README: all listed values are machine-learned estimates of what the stated method would give and should not be cited as calculations or measurements. Some random noise has been added.

Applied to the first-neighbour pair formed by the Nb_Si substitutional defect and a single Cu atom replacing Si in SiGe (F-43m), surrogate HSE06 gives the binding energy (neutral pair relative to its separate neutral parts, positive if bound) as 0.9 eV.
In the case of a complex of interstitial Co and substitutional Ta on the Ge site at nearest-neighbour separation in SiGe, the binding energy (neutral pair relative to its separate neutral parts, positive if bound) from surrogate HSE06 is 1.1 eV.
The predicted trap binding energy (last interstitial only, all species neutral, positive if trapped) for Zr at an interstitial site bound to a complex of one vacancy and four S on adjoining lattice sites in germanium, using surrogate HSE06, is about 2.88 eV.
Our surrogate HSE06 estimate of the binding energy of the added interstitial for interstitial Zr held at a single BiV defect in germanium (remark: all defects neutral) is about 2.6 eV.
Within the surrogate HSE06 approximation, the binding energy (neutral pair relative to its separate neutral parts, positive if bound) for the first-neighbour pair formed by Nb at an interstitial site and interstitial Fe in SiGe (F-43m) takes the value 1.6 eV.
If you need the binding energy for SiGe, ordered as zinc blende (the real alloy is random) with Sc at an interstitial site sitting right next to Pd substituting for Ge (remark: all defects neutral), surrogate HSE06 gives 1.8 eV.
For interstitial Ta directly beside an interstitial Ag atom in silicon, the surrogate HSE06 defect binding energy (pair and separate parts all uncharged, positive means bound) is 0.6 eV.
The surrogate HSE06 number for the neutral-pair binding energy of the H_i defect paired with vanadium on a host lattice site at nearest-neighbour distance in Si (Fd-3m) is 1.63 eV.
In the case of an extra Mn atom between lattice sites bound to a dopant-vacancy complex of composition Be3V in germanium, the trapping energy (energy released when the neutral cluster binds one more neutral interstitial) from surrogate HSE06 is 2.0 eV.
For interstitial Au attached to a vacancy with four Sn on neighbouring lattice sites in silicon (remark: all defects neutral), the surrogate HSE06 incremental interstitial binding energy is 2.61 eV.
